Rough figures, taken from calculations and perturbed at random

[approximate HSE06] rhombohedral LaAlO3, interstitial S atom carrying total charge -2: migration barrier (in all three dimensions) = 2.24 eV
[approximate HSE06] 4H-SiC, nearest-neighbour configuration of the C vacancy and a single H interstitial: binding energy for v_C(+1) + H_i(-1) → v_C–H_i(0) = 2.44 eV
[approximate HSE06] monoclinic HfO2, Sn on the Hf sublattice as a nearest neighbour of the Ta_Hf substitutional defect: binding energy (positive if they attract) (between neutral defects) = 0.01 eV
[approximate HSE06] monoclinic ZrO2, Sr in place of one Zr atom beside Al in place of one Zr atom (remark: the host may rearrange around Al_Zr–Sr_Zr(0); the host may rearrange around Al_Zr–Sr_Zr(-1)): transition level above valence band (0/-1) = 1 eV
[approximate HSE06] Hf0.5Zr0.5O2 in hafnia's polar orthorhombic form, with Hf and Zr in alternate (001) planes, C on O's site next to N on O's site (remark: the host may rearrange around C_O–N_O(+7); C_O–N_O(+7) may not be converged; the host may rearrange around C_O(+6); C_O(+6) may not be converged; a level of C_O–N_O may be missing): binding energy (attraction positive) for C_O(+6) + N_O(+1) → C_O–N_O(+7) = 0.67 eV
[approximate HSE06] HfSiO4 (I41/amd), complex of boron in place of one silicon atom and lanthanum replacing a hafnium atom (remark: the host may rearrange around B_Si–La_Hf(+1)): position of the +1/0 level above the VBM = -0.2 eV
[approximate HSE06] cubic ZnSe, In atom occupying a Zn site next to Li in place of one Zn atom: neutral binding energy = 3.43 eV
[approximate HSE06] wurtzite AlN, substitutional Li on the Al site immediately neighbouring S on the N sublattice: thermodynamic charge transition level (0/-1) from the valence band = 1.68 eV